Estimated by a model fitted to DFT

α-Al2O3, Hf on Al's site next to interstitial Co by estimated HSE06 (remark: shallow levels aren't counted) → -1/-2 charge-state transition energy above the VBM 7.65 eV
3C-SiC, Cl at a C site next to a F interstitial by estimated HSE06 (remark: shallow levels aren't counted) → +2/+1 thermodynamic level (from VBM) 1.84 eV